Values estimated by a neural network for real and hypothetical materials (not first-principles results).

cobalt phosphosulfide (P2$_1$3, No. 198)
functional: ML-r²SCAN
ionic dielectric constant ε$_{ion}$: 3.26